According to ML-r²SCAN, monoclinic In2TeO6 (indium tellurate) (Cc) (remark: without LO-TO splitting) has a highest optical phonon frequency at Γ of 767 cm⁻¹.

At the ML-r²SCAN level, La2BiO2 (I4/mmm) (remark: without LO-TO splitting) shows a highest optical phonon frequency at Γ of 443 cm⁻¹.